Surrogate-model predictions

Compound; Method; Remark; Work of separation W_sep [J m-2]
LaRh2 (100)/ScS (100); surrogate r²SCAN+rVV10; -; 1.95
Pd4S (100)/As2Te3 (001); surrogate r²SCAN+rVV10; this method failed a lab check: work of separation; 2
Mo3Ge (111)/VN (100); surrogate r²SCAN+rVV10; -; 2.96
In (001)/Mo2N (001); surrogate r²SCAN+rVV10; -; 2.17
Fd-3m LaMg2(110) on I41/amd Mo2N(001); surrogate r²SCAN+rVV10; -; 2.47
ScF3 (100)/LiOH (001); surrogate r²SCAN+rVV10; -; 0.15
HfH2 (101)/LiF (100); surrogate r²SCAN+rVV10; this method failed a lab check: work of separation; 0.53
Fm-3m RbCl(100) on P63mc ZnO(0001)A; surrogate r²SCAN+rVV10; -; 0.6
Po (100)/Co2MnGa (100); surrogate r²SCAN+rVV10; -; 2.03
CoPt (001)/MnSb (10-11); surrogate r²SCAN+rVV10; -; 3.53
Pnnm FeSe2(001) on Pbam Ca2SnO4(010); surrogate r²SCAN+rVV10; -; 1.27
hexagonal C (0001)/RbCaF3 (100); surrogate r²SCAN+rVV10; this method failed a lab check: work of separation; 0.21